Estimates for ideal, clean interfaces

- orthorhombic YFeO<sub>3</sub>(110)/hexagonal MoTe<sub>2</sub>(0001) stack: ML-predicted r2SCAN+rVV10 W<sub>sep</sub> 0.41 J/m²
- Mo<sub>2</sub>C(110) covered by Y(0001): ML-predicted r2SCAN+rVV10 (remark: this method has passed no lab check, and failed one on pairs that react) W<sub>sep</sub> 3.62 J/m²
- C11b TaNi<sub>2</sub>(112)/cubic KCl(100) stack: ML-predicted r2SCAN+rVV10 (remark: this method failed a lab check: work of separation) W<sub>sep</sub> 1.25 J/m²
- cubic LaS(100)/rhombohedral SrCN<sub>2</sub>(01-12) stack: ML-predicted r2SCAN+rVV10 (remark: this method failed a lab check: work of separation) W<sub>sep</sub> 0.98 J/m²
- Fm-3m LaMg3(110) on I4/mcm CoSn2(101): ML-predicted r2SCAN+rVV10 W<sub>sep</sub> 2.03 J/m²
- cubic HfW<sub>2</sub>(111)/tetragonal Sr<sub>4</sub>As<sub>2</sub>O(101) stack: ML-predicted r2SCAN+rVV10 (remark: this method failed a lab check: work of separation) W<sub>sep</sub> 2.01 J/m²
- BaWO<sub>4</sub>(101) covered by Be(0001): ML-predicted r2SCAN+rVV10 (remark: this method failed a lab check: a work of adhesion's change between two substrates) W<sub>sep</sub> 0.44 J/m²
- antifluorite Rh<sub>2</sub>P(100)/orthorhombic SrSnO<sub>3</sub>(101) stack: ML-predicted r2SCAN+rVV10 (remark: this method failed a lab check: work of separation) W<sub>sep</sub> 2.96 J/m²
- Im-3m W(100) on I4/mcm TlInTe2(211): ML-predicted r2SCAN+rVV10 (remark: this method failed a lab check: work of separation) W<sub>sep</sub> 2.54 J/m²
- orthorhombic Fe<sub>3</sub>Al<sub>2</sub>Si<sub>4</sub>(010)/body-centered cubic Li(110) stack: ML-predicted r2SCAN+rVV10 W<sub>sep</sub> 2.08 J/m²
- P4/mmm MnGa(001) on P6/mmm TiB2(0001): ML-predicted r2SCAN+rVV10 W<sub>sep</sub> 5.67 J/m²
- I41/amd YSi2(001) on I4/mmm TiAl3(001): ML-predicted r2SCAN+rVV10 W<sub>sep</sub> 3.93 J/m²
- P-3m1 NiTe2(0001) on P63/mmc InGaO3(0001): ML-predicted r2SCAN+rVV10 (remark: this method failed a lab check: work of separation) W<sub>sep</sub> 0.33 J/m²
- tetragonal Mo<sub>2</sub>B(211)/MoSi2-type OsAl<sub>2</sub>(101) stack: ML-predicted r2SCAN+rVV10 (remark: this method failed a lab check: work of separation) W<sub>sep</sub> 4.02 J/m²
- orthorhombic Cr<sub>3</sub>C<sub>2</sub>(001)/hexagonal AuSn(10-10) stack: ML-predicted r2SCAN+rVV10 W<sub>sep</sub> 2.51 J/m²
- β-Co(111)/tetragonal Bi<sub>2</sub>O<sub>2</sub>Se(112) stack: ML-predicted r2SCAN+rVV10 (remark: this method failed a lab check: work of separation) W<sub>sep</sub> 1.52 J/m²